Rough figures, taken from calculations and perturbed at random.

Note that the approximate HSE06 hybrid DFT metastable (0/+1) charge transition level below the CBM for oxygen-site fluorine neighboring silicon-site phosphorus (F_{O}–P_{Si}) in HfSiO4 (hafnium silicate) (I4_1/amd) is about 4.06 eV.
Checked the approximate HSE06 hybrid DFT metastable (-1/0) charge transition level below the CBM for aluminum-site yttrium neighboring hydrogen at an interstitial site (Y_{Al}–H_{i}) in wurtzite aluminum nitride (P6_3mc) and got 3.51 eV.
System: La on Zr's site next to La on Zr's site in monoclinic ZrO2 (P21/c) (remark: the host may rearrange around La_Zr–La_Zr(0)); functional: approximate HSE06 hybrid DFT; metastable (0/+1) charge transition level below the CBM: about 4.89 eV.
Note that the approximate HSE06 hybrid DFT metastable (-3/-2) charge transition level below the CBM for yttrium-site silicon neighboring an oxygen vacancy (Si_{Y}–V_{O}) in cubic yttria (Ia-3) is 0.6 eV.
Within approximate HSE06 hybrid DFT, the metastable (0/+1) charge transition level below the CBM for germanium-site yttrium neighboring an oxygen vacancy (Y_{Ge}–V_{O}) in alpha-quartz germania comes to about 1.88 eV.
This section concerns Ta on Hf's site next to interstitial H in HfZrO4 (Pc, an ordered alloy), whose metastable (0/+1) charge transition level below the CBM in approximate HSE06 hybrid DFT is 2.43 eV.
In this work, the metastable (-1/0) charge transition level below the CBM for Be on Ga's site next to a vacancy of Ga in β-Ga2O3 (C2/m) (remark: Be_Ga–v_Ga(0) can rearrange into a lower defect; Be_Ga–v_Ga can rearrange into a lower defect) at the approximate HSE06 hybrid DFT level is 2.42 eV.
For silicon-site phosphorus neighboring silicon-site titanium (P_{Si}–Ti_{Si}) in beta-silicon nitride (P6_3/m), the approximate HSE06 hybrid DFT metastable (-1/0) charge transition level below the CBM is about 1.05 eV.
[approximate HSE06 hybrid DFT] The metastable (+1/+2) charge transition level below the CBM for yttrium-site zirconium neighboring yttrium-site zirconium (Zr_{Y}–Zr_{Y}) in cubic yttria is about 1.3 eV.
For indium-site zinc neighboring a phosphorus vacancy (Zn_{In}–V_{P}) in zinc-blende indium phosphide (F-43m), the metastable (0/+1) charge transition level below the CBM at the approximate HSE06 hybrid DFT level of theory is 1.17 eV.
Estimated metastable (-2/-1) charge transition level below the CBM for hafnium-site silicon neighboring a hafnium vacancy (Si_{Hf}–V_{Hf}) in monoclinic hafnia (remark: Si_Hf–v_Hf can rearrange into a lower defect) (approximate HSE06 hybrid DFT): about 3.87 eV.
Approximate HSE06 hybrid DFT predicts the metastable (-3/-2) charge transition level below the CBM for hafnium-site lanthanum neighboring hafnium-site tantalum (La_{Hf}–Ta_{Hf}) in o-hafnia (Pca2_1) to be about 1.05 eV.
At the approximate HSE06 hybrid DFT level, the metastable (-1/0) charge transition level below the CBM for hafnium-site lutetium neighboring hafnium-site lutetium (Lu_{Hf}–Lu_{Hf}) in monoclinic hafnia (remark: the host may rearrange around Lu_Hf–Lu_Hf(0)) is 4.3 eV.
